Estimates for ideal, clean interfaces

Fm-3m Au(111) on Pna21 ZnCl2(100); ML-estimated r2SCAN+rVV10 (remark: this method failed a lab check: work of separation); work of separation W_sep 0.72 J m⁻²
Pb(111) coating on MoB₂(101̄4); ML-estimated r2SCAN+rVV10 (remark: this method has passed no lab check, and failed one on pairs that react); work of separation W_sep 1.74 J m⁻²
Ta₂N(101̄0) (P3̄1m)/Ti(101̄1) (P6₃/mmc) stack; ML-estimated r2SCAN+rVV10; work of separation W_sep 4.9 J m⁻²
Fm-3m LaH2(110) on P6222 NbGe2(10-10); ML-estimated r2SCAN+rVV10; work of separation W_sep 2.05 J m⁻²